Estimates for ideal, clean interfaces

P-3m1 Ge2Sb2Te5(0001) on P42/nmc HfO2(100); ML-estimated r2SCAN+rVV10; work per unit area to separate the interface into two free surfaces: 0.46 J m⁻²
α-V3S(101)/cubic InP(110) junction; ML-estimated r2SCAN+rVV10 (remark: this method failed a lab check: work of separation); work per unit area to separate the interface into two free surfaces: 2.48 J m⁻²
hexagonal Pd2Ge(11-21)/tetragonal MgF2(101) junction; ML-estimated r2SCAN+rVV10 (remark: this method failed a lab check: work of separation); work per unit area to separate the interface into two free surfaces: 0.47 J m⁻²
tetragonal Zr3Te(110)/NiAs-type RhTe(10-10) junction; ML-estimated r2SCAN+rVV10; work per unit area to separate the interface into two free surfaces: 3.57 J m⁻²
orthorhombic Ni2Si(100)/hexagonal WN(0001) junction; ML-estimated r2SCAN+rVV10; work per unit area to separate the interface into two free surfaces: 4.9 J m⁻²
hexagonal LaGa2(0001)/rhombohedral CaCN2(01-12) junction; ML-estimated r2SCAN+rVV10 (remark: this method failed a lab check: work of separation); work per unit area to separate the interface into two free surfaces: 0.98 J m⁻²
cubic ZrB12(110)/tetragonal HgCdTe2(112) [zincblende (110)] junction; ML-estimated r2SCAN+rVV10 (remark: this method failed a lab check: work of separation); work per unit area to separate the interface into two free surfaces: 1.41 J m⁻²
tetragonal CuAl2(110)/cubic YP(100) junction; ML-estimated r2SCAN+rVV10; work per unit area to separate the interface into two free surfaces: 1.6 J m⁻²
I4/m Nb5Se4(100) on R-3c GaF3(01-12); ML-estimated r2SCAN+rVV10 (remark: this method failed a lab check: work of separation); work per unit area to separate the interface into two free surfaces: 0.63 J m⁻²
tetragonal SrO2(001)/orthorhombic LaBO3(101) junction; ML-estimated r2SCAN+rVV10; work per unit area to separate the interface into two free surfaces: 0.62 J m⁻²
cubic YZn(110)/body-centered cubic V(100) junction; ML-estimated r2SCAN+rVV10; work per unit area to separate the interface into two free surfaces: 3.1 J m⁻²
cubic ZrRu(100)/trigonal Co2AlSi2(0001) junction; ML-estimated r2SCAN+rVV10; work per unit area to separate the interface into two free surfaces: 4.97 J m⁻²